ML estimates for known or invented materials (not simulated directly):

ML-r²SCAN+rVV10 gives P4/mbm RbAlF4(001) on P21/c As2Se3(010) (remark: this method failed a lab check) a work of separation of 0.17 J/m².
ML-r²SCAN+rVV10 predicts that the 3C-Ag(111)/α-Co2Si(101) interface, lattice match 2 (remark: this method failed a lab check) has a work of separation of 2.74 J/m².
ML-r²SCAN+rVV10 gives the oP10-CrB4(001)/cubic ScPt(110) interface (remark: this method failed a lab check) a work of separation of 3.40 J/m².
ML-r²SCAN+rVV10 gives the cubic Ba2MgWO6(100)/foordite SnNb2O6(100) interface (remark: this method failed a lab check) a work of separation of 1.35 J/m².